These notes report only estimates from a machine-learned model of what the named methods would give, not calculations or measurements. Some random noise has been added.

Property: binding energy of the added interstitial; system: interstitial Ni trapped by the vacancy-dopant cluster ZnV in Ge (Fd-3m) (remark: all defects neutral); estimated HSE06 value: 2.7 eV.
For the total cluster binding energy for a vacancy with one As and three N on neighbouring lattice sites in Ge (Fd-3m) (remark: all defects neutral), the estimated HSE06 value is 7.01 eV.
The estimated HSE06 functional places the interstitial detachment energy (cost of moving the added interstitial far from the cluster, all species neutral) for an interstitial F atom trapped by a vacancy with two Ga on neighbouring lattice sites in Ge (Fd-3m) at 2.9 eV.
The estimated HSE06 data give the pair stabilization energy (energy saved by combining two neutral defects into a neutral complex) for SiGe with Bi at a site normally held by Si sitting right next to Cu at a site normally held by Ge as about 1.8 eV.
With exchange and correlation described by estimated HSE06, the pair dissociation energy (energy needed to split the neutral pair into isolated neutral defects) for a single F atom replacing Ge and the Ag_Si substitutional defect side by side in SiGe, ordered as zinc blende (the real alloy is random) is 2.35 eV.
The neutral binding energy (referenced to the two isolated neutral defects, positive if pairing is favoured) that estimated HSE06 assigns to a complex of C at a site normally held by Ge and a single Br atom replacing Si at nearest-neighbour separation in SiGe, ordered as zinc blende (the real alloy is random) is about 1.1 eV.
Q: What is the estimated HSE06 neutral complex binding energy for the 1NN complex of Li occupying one Si site with Se on the Ge sublattice in SiGe, ordered as zinc blende (the real alloy is random)? A: 3.05 eV.
